Estimates, from a fitted model

ML-estimated volume modulus [GPa]
Fe4Zr12Ba [Im-3, #204]: 80
K1.3Na0.7MgC2O6 [R-3m]: 56
AgAlCaH2OF6: 57
GaZrTaC: 190
NiV2S6: 58
La2OS2: 80
P2Au3: 90
GaK3I6: 11